Learned estimates of DFT results for known or invented materials (not calculations)

[ML-r²SCAN+rVV10] Rb3Al2Bi3 [Cmcm]: mean electron mass = 0.43 electron masses
[ML-r2SCAN] HfZr3O2 [Amm2, #38], neutral oxygen monovacancy, O-rich growth conditions: defect formation energy = 5.86 eV
[ML-r²SCAN+rVV10] Ga4As3P [P-43m, #215]: mean linear thermal expansion at 300 K = 6.0 ppm/K
[ML-r²SCAN+rVV10] amorphous Al84Lu16 oxynitride with 50% N (remark: a learned potential made the glass): Young's modulus = 178 GPa
[ML-r²SCAN+rVV10] LaBiS3 [Pbam, #55]: hole mass = 0.89 m_e
[ML-r²SCAN+U+rVV10] NH4Ge(HCO2)Cl2 [C2/c, #15]: energy of formation = -0.86 eV per atom
[ML-HSE06] CsRb2GaO3 [C2/m, #12], (203) slab, from the bulk band edges: ionization potential = 3.68 eV
[ML-RPBE] LaCu2Al [Fm-3m, #225], (110) slab: adsorption energy of H by RPBE = -0.52 eV